Estimates for ideal, clean interfaces

crystal  method  remark  work of separation [J/m²]
HfRu(100)/CuSe2(001) interface  ML-estimated r2SCAN+rVV10  -  3.8
Ni3Sn4(100)/BaPd(111) interface  ML-estimated r2SCAN+rVV10  -  2.15
Fm-3m Pt(110) on I4/mmm La2O2Te(103)  ML-estimated r2SCAN+rVV10  this method failed a lab check: work of separation  2.07
Co2MnSi(110)/SrNbO3(100) interface  ML-estimated r2SCAN+rVV10  -  2.56
Ti6Ge5(110)/Fe3C(010) interface  ML-estimated r2SCAN+rVV10  -  4.06
WC(10-11)/LaGa2(0001) interface  ML-estimated r2SCAN+rVV10  -  3.1
SrAs(10-10)/cubic GeTe(100) interface  ML-estimated r2SCAN+rVV10  -  1.06
BaPd(010)/hexagonal Co(0001) interface  ML-estimated r2SCAN+rVV10  -  1.67
KAs(001)/Ge(100) interface  ML-estimated r2SCAN+rVV10  -  0.72
P63/mmc Ti(0001) on Fd-3m HfMo2(100)  ML-estimated r2SCAN+rVV10  -  5.06
CrB(111)/Fe2B(101) interface  ML-estimated r2SCAN+rVV10  -  5.99
TmMg(100)/MnS(100) interface  ML-estimated r2SCAN+rVV10  this method failed a lab check: work of separation  1.97
Cu(110)/NiSb(10-10) interface  ML-estimated r2SCAN+rVV10  -  1.92
AlGaAs2(112) [zincblende (110)]/AlP(100) interface  ML-estimated r2SCAN+rVV10  -  1.49
Cu2CdGeTe4(001)/Cs2GeF6(110) interface  ML-estimated r2SCAN+rVV10  -  0.19
TmIn3(110)/AgAlTe2(101) interface  ML-estimated r2SCAN+rVV10  this method failed a lab check: work of separation  1.2